Surrogate-model predictions

Ag [Fm-3m], vacancy-mediated Se diffusion, fcc, on Ag's site, paired with a vacancy of Ag by estimated r2SCAN → long-range migration barrier 0.72 eV
SnO, +1 state of mobile interstitial Fe, tetragonal by estimated r2SCAN → migration barrier 0.55 eV
zinc-blende GaAs, P on Ga's site next to Si on As's site by estimated HSE06 → energy lowering upon pairing, P_Ga(0) + Si_As(-1) → P_Ga–Si_As(-1) 0.44 eV
HfSiO4 [I41/amd], Sn_Si-Zr_Si pair by ML-predicted HSE06 (remark: shallow levels aren't counted) → transition level above valence band (0/-2) 5.58 eV
bixbyite In2O3 [Ia-3], substitutional Ca on the In sublattice next to substitutional N on the O sublattice by surrogate HSE06 → charge-neutral pair binding energy 1.44 eV
4H-SiC, Sn on C's site next to Ti on Si's site by surrogate HSE06 (remark: shallow levels aren't counted) → position of the +2/+1 level above the VBM 0.37 eV
rock-salt MgO, nearest-neighbor pair of interstitial H and substitutional S on the O sublattice by estimated HSE06 → complex binding energy for total charge -1 0.26 eV
HfO2 [Pca21], nearest-neighbor pair of interstitial cobalt and strontium in place of one hafnium atom by ML-HSE06 → binding energy of the pair in charge state +1 1.64 eV
zinc-blende CdTe, interstitially diffusing W with charge +3 by ML-estimated HSE06 → kinetic barrier to long-range diffusion 1.28 eV
zinc-blende AlAs [F-43m], complex of Ge replacing an Al atom and Hf at an Al site by ML-estimated HSE06 → pair binding energy at total charge 0 0.17 eV
cubic BN, Cu occupying one B site adjacent to Si substituting for B by estimated HSE06 (remark: shallow levels aren't counted) → 0/-1 level, VBM-referenced 2.47 eV
rutile TiO2, Ga atom occupying a Ti site next to S substituting for O by surrogate HSE06 (remark: shallow levels aren't counted) → +1/-1 level relative to the VBM 1.6 eV
bixbyite Sc2O3, interstitial Ni next to interstitial O by ML-predicted HSE06 → binding energy (positive if they attract) (between neutral defects) 2.78 eV
wurtzite ZnO, 1NN complex of F occupying one O site with the Ti-on-Zn substitution by ML-HSE06 → pair binding energy at total charge +3 -1.22 eV
rutile GeO2 [P42/mnm], substitutional P on the O sublattice paired with interstitial Cl by surrogate HSE06 (remark: shallow levels aren't counted) → 0/-2 ionization level above the VBM 3.64 eV
monoclinic ZrO2, complex of a Sc atom occupying a Zr site and an extra, interstitial Cu atom by surrogate HSE06 → binding energy for E_F pinned at mid-gap 0.54 eV
wurtzite BeO, C substituting for Be paired with an extra, interstitial Cl atom by surrogate HSE06 (remark: shallow levels aren't counted) → transition level above valence band (+2/+1) 3.13 eV
rhombohedral LaAlO3, Bi atom at an interstitial site, q = +1 by ML-predicted HSE06 → migration energy 1.12 eV
molybdenite (MoS2) [P63/mmc], interstitial N beside Ta on the Mo site by ML-estimated HSE06 → binding energy for E_F pinned at the conduction band's bottom -0.3 eV
β-Si3N4, Sn replacing a Si atom beside Hf at a Si site by ML-estimated HSE06 → binding energy (attraction positive) for Hf_Si(0) + Sn_Si(-2) → Hf_Si–Sn_Si(-2) 0.48 eV
Y2O3 [Ia-3], vanadium migration by the interstitial mechanism, bixbyite, charge +3 by surrogate r2SCAN → migration barrier 1.87 eV
InGaZnO4 [P2/m], P at a site normally held by O in the first coordination shell of the P_Zn substitutional defect, an ordered alloy by estimated HSE06 → binding energy of the complex formed via P_O(-1) + P_Zn(+3) → P_O–P_Zn(+2) 2.2 eV
HfZrO4 [Pc], Cd on Hf's site next to a vacancy of O, an ordered alloy by ML-estimated HSE06 (remark: shallow levels aren't counted) → transition level for +2/0 relative to the VBM 0.81 eV
wurtzite GaN [P63mc], yttrium atom occupying a gallium site beside tungsten in place of one gallium atom by estimated HSE06 (remark: shallow levels aren't counted) → +1/0 level relative to the VBM 2.9 eV
CaF2 [Fm-3m], As in place of one Ca atom next to an extra, interstitial C atom by ML-predicted HSE06 (remark: shallow levels aren't counted) → thermodynamic -2/-3 level above the valence band 8.35 eV
Si, Ga atom at an interstitial site [0], diamond-cubic by ML-r2SCAN → migration barrier 1.08 eV
zinc-blende BAs, Nb_B + V_B complex carrying total charge +2 by ML-r2SCAN → energy barrier for diffusion (excluding formation) 4.01 eV
hexagonal La2O3, I(i) in charge state -1 by estimated r2SCAN → migration enthalpy 0.92 eV
zinc-blende ZnSe, In on Zn's site next to a vacancy of Se by ML-HSE06 → fixed-charge binding energy for In_Zn(+1) + v_Se(+2) → In_Zn–v_Se(+3) -0.8 eV
wurtzite AlN [P63mc], N_i interstitial next to interstitial sodium by estimated HSE06 → complex binding energy, N_i(+1) + Na_i(+1) → N_i–Na_i(+2) -0.47 eV
ZnTe [F-43m], mobile interstitial Sb in the 0 charge state, zinc-blende by ML-estimated r2SCAN → migration enthalpy 0.64 eV
fluorite CeO2, K_Ce-Y_Ce complex by ML-HSE06 (remark: shallow levels aren't counted) → transition level below conduction band (0/-1) 2.68 eV